Surrogate-model predictions for real and hypothetical materials:

| Compound | Symmetry | System | Method | Remark | Result |
|---|---|---|---|---|---|
| tetragonal Sn(101) grown on tetragonal TiAl(101) | - | - | ML-r²SCAN+rVV10 | this method failed a lab check | work of separation 2.2 J/m² |
| Ta3Pb on amorphous ZrO2 | - | - | ML-r2SCAN | a learned potential made the glass; this method failed a lab check | effective work function 4.1 eV |
| BaWO<sub>4</sub>(101) (scheelite structure) covered by Fe(110) | - | - | ML-r²SCAN+rVV10 | this method failed a lab check | work of separation 0.7 J/m² |
| Fe6NiSn2S3O6 | Cmc21 | Fe vacancy | ML-HSE06 | further charges may be stable | transition level above valence band (0/-1) 0.8 eV |
| orthorhombic KAuSe | Cmcm | V<sub>Au</sub>, under the most favorable growth conditions for the defect | ML-r²SCAN+rVV10 with HSE06 band edges | further charges may be stable | formation energy with Fermi level in mid gap 0.1 eV |
| Pt2Ni3 | P-3m1 | (0001) surface | ML-r2SCAN | - | work function 5.1 eV |
| CdAl2S4 | I-4 | - | ML-r2SCAN | - | electronic permittivity by r2SCAN 4.6 |
| ScRh<sub>3</sub>/Si(100), with interfacial Zr | - | - | ML-r²SCAN with HSE06 band edges | this method failed a lab check | electron barrier 0.5 eV |
| monoclinic K<sub>2</sub>BeTi<sub>2</sub>O<sub>6</sub> | C2/m | - | ML-r2SCAN | - | hole mass 2.3 m_e |
| LaOCl(001) (matlockite structure) covered by AgMg(110) | - | - | ML-r²SCAN+rVV10 | this method failed a lab check | work of separation 0.3 J/m² |
| orthorhombic Ag<sub>3</sub>TaSe<sub>2</sub>S<sub>2</sub> | Cmm2 | V<sub>Se</sub> | ML-DD-RSH-CAM | further charges may be stable | transition level above valence band (0/-1) 3.0 eV |
| rhombohedral Fe<sub>3</sub>Ni<sub>4</sub>Ge<sub>2</sub>Si<sub>2</sub> | R3m | - | ML-r2SCAN | - | energy of formation -0.2 eV/atom |
| orthorhombic ScPdZn | Pnma | (210) facet | ML-r2SCAN | - | work function 3.9 eV |
| monoclinic SrMg<sub>3</sub>SnSi | P2<sub>1</sub>/m | (20-3) facet | an ML model of the study of adsorption in HSE06 (starting from r²SCAN's structures) | - | adsorption energy of S by HSE06 -1.9 eV |
| hexagonal AgMnS<sub>2</sub> | P6<sub>3</sub>/mmc | (0001) facet | ML-r2SCAN | - | work function 4.1 eV |
| trigonal Mo<sub>3</sub>Ge<sub>2</sub> | P321 | (11-20) facet | ML-r2SCAN | - | surface energy 1.8 J/m2 |